# Approximate values from a learned model for real and hypothetical materials (not first-principles results)

At the ML-r²SCAN with HSE06 band edges level, a barium-on-selenium antisite defect in Al2BaSe4 (#125) (in the growth that favours it most) (remark: further charges may be stable) shows a defect formation energy ΔH_D,q (q = +2, E_F = E_V) of -0.55 eV.

At the ML-r²SCAN+rVV10 shifted to the HSE06 gap level, SnBi4Te7 (#164) shows a refractive index at a wavelength of 589 nm of 5.99.